Surrogate-model predictions

{"formula": "wurtzite ZnO", "case": "Nb at a site normally held by Zn with Ca occupying one Zn site as its nearest neighbour", "xc": "surrogate HSE06", "binding energy with the Fermi level at the conduction band's bottom [eV]": 0.09}
{"formula": "h-BN", "case": "Ga-on-B substitution directly beside the Ti_B substitutional defect", "xc": "ML-HSE06", "charge-neutral pair binding energy [eV]": 0.24}
{"formula": "HfO2", "sg": "Pca21", "case": "complex of Be at a Hf site and a missing O atom", "xc": "estimated HSE06", "equilibrium binding energy at the host's own trapped hole's level [eV]": 1.26}
{"formula": "fluorite CaF2", "case": "In on Ca's site next to interstitial Ca", "xc": "ML-HSE06", "association energy for In_Ca(-1) + Ca_i(+2) → In_Ca–Ca_i(+1) [eV]": 1.95}
{"formula": "zinc-blende GaAs", "sg": "F-43m", "case": "As substituting for Ga paired with a K_i interstitial", "xc": "surrogate HSE06", "binding energy (positive if they attract) (As_Ga(+2) + K_i(+1) → As_Ga–K_i(+3)) [eV]": -0.63}
{"formula": "4H-SiC", "case": "F on C's site next to La on C's site", "xc": "ML-estimated HSE06", "binding energy (Fermi level at the valence band's top) [eV]": -0.64}
{"formula": "cubic ZnSe", "case": "complex of substitutional B on the Zn site and Re occupying one Zn site at nearest-neighbour separation", "xc": "ML-HSE06", "fixed-charge binding energy (q = +3) [eV]": -0.45}
{"formula": "monoclinic ZrO2", "sg": "P21/c", "case": "Se in place of one O atom paired with Y on the Zr site", "xc": "surrogate HSE06", "charge-conserving binding energy for Se_O(+2) + Y_Zr(-1) → Se_O–Y_Zr(+1) [eV]": 0.64}
{"formula": "wurtzite GaN", "sg": "#186", "case": "interstitial vanadium complexed with a substitutional Te impurity at the N site", "xc": "ML-predicted HSE06", "binding energy for Te_N• + vanadium_i••• → (Te_N–vanadium_i)•••• (> 0 is attractive) [eV]": -1.19}
{"formula": "β-Ga2O3", "case": "Zn occupying one Ga site paired with interstitial Co at nearest-neighbour distance", "xc": "ML-HSE06", "binding energy of the neutral pair [eV]": 3.89}
{"formula": "bixbyite In2O3", "sg": "Ia-3", "case": "S_O-F_i pair", "xc": "ML-predicted HSE06", "fixed-charge binding energy (q = +3) [eV]": 1.78}
{"formula": "wurtzite AlN", "sg": "P63mc", "case": "Sn on the Al site paired with interstitial Fe", "xc": "ML-estimated HSE06", "stabilization energy of the pair in Sn_Al(-1) + Fe_i(0) → Sn_Al–Fe_i(-1) [eV]": 0.75}
{"formula": "Si2N2O", "sg": "Cmc21", "case": "Li on the Si site paired with Mn in place of one Si atom", "xc": "ML-estimated HSE06", "charge-neutral pair binding energy [eV]": 1.6}
{"formula": "α-quartz SiO2", "case": "S occupying one O site immediately neighbouring F at a site normally held by O", "xc": "ML-predicted HSE06", "binding energy (Fermi level at the conduction band's bottom) [eV]": 0.72}
{"formula": "tungstenite (WS2)", "sg": "P63/mmc", "case": "nearest-neighbour pair of Fe at a site normally held by W and the Be-on-W substitution", "xc": "surrogate HSE06", "binding energy with pair and constituents neutral [eV]": 0.42}
{"formula": "α-Al2O3", "case": "Fe on the Al site next to N substituting for O", "xc": "estimated HSE06", "binding energy (positive if they attract) (Fe_Al(-2) + N_O(-1) → Fe_Al–N_O(-3)) [eV]": -1.04}